Task: estimate the ML-r2SCAN+rVV10 result for Ba2CaAs2 (No. 72) (remark: without LO-TO splitting).
Answer: highest-frequency Γ mode without LO–TO splitting 241 cm⁻¹

Task: estimate the ML model of a dielectric-dependent hybrid+SOC result for the junction between β-Al0.5In0.25Ga1.25O3 and β-In0.5Al0.5GaO3, coherently strained to (010)-oriented β-Al0.25Ga1.75O3 (remark: this method failed a lab check).
Answer: hole barrier from the first layer into the second layer -0.13 eV

Q: What does ML-RPBE give for the (100) surface of Ta2Si3As (P4/nmm)?
A: The N adsorption energy (RPBE) is -1.06 eV.

Q: What does ML-r2SCAN+U give for RbKMnF6 (No. 216)?
A: The conduction-band effective mass is 4.2 m_0.

Task: estimate the ML-r2SCAN with HSE06 band edges result for a bismuth dopant on a germanium site (Bi_Ge) in Ga4GeO7 (No. 31) (in the growth that favours it most) (remark: further charges may be stable).
Answer: formation energy for EF in the middle of the band gap 0.72 eV

Task: estimate the ML-r2SCAN+rVV10 with HSE06 band edges result for Bi(0001) on MgCO3(10−14) (calcite structure).
Answer: φBn 2.72 eV

Q: What does an ML model of a dielectric-dependent hybrid+SOC give for the junction between SrZrO3 and La0.5Bi0.5In0.5Lu0.5O3, coherently strained to (001)-oriented La0.5Bi0.5In0.5Lu0.5O3 (remark: this method failed a lab check)?
A: The hole barrier from the first layer into the second layer is -1.07 eV.

Q: What does ML-HSE06+SOC give for the junction between In0.1875Al0.8125As0.6875P0.3125 and ZnS0.3125Se0.5Te0.1875, coherently strained to (001)-oriented GaAs (remark: this method failed a lab check)?
A: The hole barrier from the first layer into the second layer is 0.21 eV.

Q: What does an ML model of a dielectric-dependent hybrid+SOC give for the junction between β-Al0.5In0.25Ga1.25O3 and β-Al1.25In0.5Ga0.25O3, coherently strained to (001)-oriented β-Ga2O3 (remark: this method failed a lab check)?
A: The hole barrier from the first layer into the second layer is 0.18 eV.

Q: What does ML-r2SCAN+rVV10 give for Na3GaSe3 (P21/c)?
A: The conduction-band effective mass is 0.267 m_0.

Q: What does ML-DFT-r2SCAN give for P-doped Co at 500 K?
A: The free energy of grain boundary segregation is -0.89 eV.

Task: estimate the ML-DFT-r2SCAN result for a neutral missing platinum atom (v_Pt) in FeCu2PtC (No. 6) (Pt-rich).
Answer: defect formation energy 1.95 eV

Task: estimate the ML-DFT-r2SCAN result for the Y3NiSe2 (011) surface (No. 71).
Answer: surface energy γ 0.94 J/m²

Task: estimate the ML-r2SCAN+rVV10 result for dilute-limit Ba incorporation in elemental bismuth (No. 166).
Answer: enthalpy of solution from the pure element -1.31 eV

Q: What does ML-DFT-r2SCAN give for LaCoAl3 (No. 62)?
A: The predicted energy gap is 0.00 eV.

Q: What does ML-r2SCAN+rVV10 give for amorphous Si55Mn30Ca15 oxynitride with 33% N (remark: a learned potential made the glass)?
A: The per-atom formation energy is -2.22 eV atom⁻¹.

Task: estimate the ML-r2SCAN+rVV10 result for Mg3VPo3I2 (Cmcm).
Answer: effective mass of holes 3.04 m_0

Task: estimate the ML-DFT-r2SCAN result for Rb2NaTa3Cr2O15 (No. 71).
Answer: optical dielectric constant 4.19

Task: estimate the ML-r2SCAN with HSE06 band edges result for a nitrogen dopant on an oxygen site (N_O) in InCr7O12 (No. 148) (in the growth that favours it most) (remark: further charges may be stable).
Answer: formation energy for EF in the middle of the band gap 2.11 eV

Q: What does ML-r2SCAN with HSE06 band edges give for an aluminum dopant on a magnesium site (Al_Mg) in magnesium metastannate (No. 148) (in the growth that favours it most) (remark: further charges may be stable)?
A: The formation energy for EF in the middle of the band gap is -0.47 eV.

Q: What does ML-DFT-r2SCAN give for amorphous Ga51In49 oxide (remark: a learned potential made the glass)?
A: The static dielectric constant is 13.9.

Task: estimate the ML-r2SCAN+rVV10 result for Pd3Sb2Te2 (No. 199).
Answer: compression modulus 82 GPa

Q: What does ML-r2SCAN+rVV10 with HSE06 band edges give for RuAl(110) on Sr-ended SrSnO3(010) (orthorhombic perovskite structure)?
A: The φBn is 0.20 eV.

Q: What does ML-r2SCAN+rVV10 give for bilayer Fe3S4 (remark: this method failed a lab check)?
A: The interfacial work of separation is 0.381 J/m².